A fitted model's guesses for possibly hypothetical materials

Calculations on AgMg(110) in contact with CeO2(111) (fluorite type) with ML-r2SCAN+rVV10 (remark: this method failed a lab check) yield an interfacial work of separation of 1.45 J/m².
With ML-r2SCAN+rVV10, we obtain for Na(110) on CaMoO4(001) (scheelite structure) (remark: this method failed a lab check) an interfacial work of separation of 0.64 J/m².
Calculations on Ga(010) in contact with TaN-terminated Ta2N(−12−11) (ε-Fe2N type) with ML-r2SCAN+rVV10 (remark: this method failed a lab check) yield an interfacial work of separation of 2.81 J/m².
With ML-r2SCAN+rVV10, we obtain for Ir(111) in contact with Ti-terminated Ti2GaC(0001) (211 MAX type) (remark: this method failed a lab check) an interfacial work of separation of 6.35 J/m².
Calculations on CuZn(110) on PtCoO2(01−12) (delafossite structure) with ML-r2SCAN+rVV10 (remark: this method failed a lab check) yield an interfacial work of separation of 2.13 J/m².
With ML-r2SCAN+rVV10, we obtain for Re(0001) on C(0001) (graphite structure) (remark: this method failed a lab check) an interfacial work of separation of 0.79 J/m².
Calculations on La(111) on N-ended Ta2N(−12−11) (ε-Fe2N structure) with ML-r2SCAN+rVV10 (remark: this method failed a lab check) yield an interfacial work of separation of 2.83 J/m².
Calculations on AgMg(110) on KBr(001) (rock salt structure) with ML-r2SCAN+rVV10 (remark: this method failed a lab check) yield an interfacial work of separation of 0.30 J/m².
Calculations on Fe(110) on IrO2(100) (rutile structure) with ML-r2SCAN+rVV10 (remark: this method failed a lab check) yield an interfacial work of separation of 4.12 J/m².
With ML-r2SCAN+rVV10, we obtain for Ag(111) in contact with YPO4(100) (zircon type) (remark: this method failed a lab check) an interfacial work of separation of 0.62 J/m².
Calculations on Nb(110) in contact with LaGaO3(120) (orthorhombic perovskite type) with ML-r2SCAN+rVV10 (remark: this method failed a lab check) yield an interfacial work of separation of 2.36 J/m².
With ML-r2SCAN+rVV10, we obtain for Ba(110) in contact with TiB(101) (FeB type) (remark: this method failed a lab check) an interfacial work of separation of 1.92 J/m².
Calculations on Cu(001) in contact with Mo2B(101) (CuAl2 type) with ML-r2SCAN+rVV10 (remark: this method failed a lab check) yield an interfacial work of separation of 3.85 J/m².
Calculations on In(101) on Sc2Si2O7(111) (thortveitite structure) with ML-r2SCAN+rVV10 (remark: this method failed a lab check) yield an interfacial work of separation of 0.43 J/m².
Calculations on Rh(001) in contact with Pt2Si(112) (ThH2 type) with ML-r2SCAN+rVV10 (remark: this method failed a lab check) yield an interfacial work of separation of 4.08 J/m².
Calculations on Pb(111) in contact with Nb2C(01−12) (anti-CdI2 type) with ML-r2SCAN+rVV10 (remark: this method failed a lab check) yield an interfacial work of separation of 2.30 J/m².
With ML-r2SCAN+rVV10, we obtain for Pd(111) in contact with MgF2(101) (rutile type) (remark: this method failed a lab check) an interfacial work of separation of 0.59 J/m².
Calculations on Os(0001) in contact with CaWO4(112) (scheelite type) with ML-r2SCAN+rVV10 (remark: this method failed a lab check) yield an interfacial work of separation of 0.91 J/m².
Calculations on Pd(111) in contact with Ti-terminated Ti2SnC(0001) (211 MAX type) with ML-r2SCAN+rVV10 (remark: this method failed a lab check) yield an interfacial work of separation of 5.64 J/m².
Calculations on Cu(111) in contact with TiC(001) (rock salt type) with ML-r2SCAN+rVV10 (remark: this method failed a lab check) yield an interfacial work of separation of 2.54 J/m².
With ML-r2SCAN+rVV10, we obtain for Pt(001) in contact with SnO2(100) (rutile type) (remark: this method failed a lab check) an interfacial work of separation of 1.48 J/m².
Calculations on TiN(001) in contact with Al2O3(01−12) (corundum structure) with ML-r2SCAN+rVV10 (remark: this method failed a lab check) yield an interfacial work of separation of 1.07 J/m².
Calculations on RuAl(110) in contact with MgTiO3(0001) (ilmenite type) with ML-r2SCAN+rVV10 (remark: this method failed a lab check) yield an interfacial work of separation of 0.95 J/m².
Calculations on Au(111) in contact with Y2O3(110) (bixbyite type) with ML-r2SCAN+rVV10 (remark: this method failed a lab check) yield an interfacial work of separation of 0.98 J/m².
Calculations on Fe(110) in contact with ReB2(11−20) (rhenium diboride type) with ML-r2SCAN+rVV10 (remark: this method failed a lab check) yield an interfacial work of separation of 5.22 J/m².
Calculations on Pb(001) in contact with Si2N2O(010) (sinoite type) with ML-r2SCAN+rVV10 (remark: this method failed a lab check) yield an interfacial work of separation of 0.84 J/m².
With ML-r2SCAN+rVV10, we obtain for Ga(010) in contact with SnO2-terminated BaSnO3(001) (cubic perovskite type) (remark: this method failed a lab check) an interfacial work of separation of 1.51 J/m².
Calculations on Al(001) on Nb2C(01−12) (anti-CdI2 structure) with ML-r2SCAN+rVV10 (remark: this method failed a lab check) yield an interfacial work of separation of 3.35 J/m².
Calculations on Pt3Sn(111) on Al2SiO5(101) (andalusite structure) with ML-r2SCAN+rVV10 (remark: this method failed a lab check) yield an interfacial work of separation of 0.76 J/m².
Calculations on TiN(001) on ZrSiO4(101) (zircon structure) with ML-r2SCAN+rVV10 (remark: this method failed a lab check) yield an interfacial work of separation of 1.24 J/m².
Calculations on Ni(001) on TaSi2(11−21) (C40 structure) with ML-r2SCAN+rVV10 (remark: this method failed a lab check) yield an interfacial work of separation of 4.66 J/m².
With ML-r2SCAN+rVV10, we obtain for Sr(001) on B-ended VB2(0001) (aluminium diboride structure) (remark: this method failed a lab check) an interfacial work of separation of 2.73 J/m².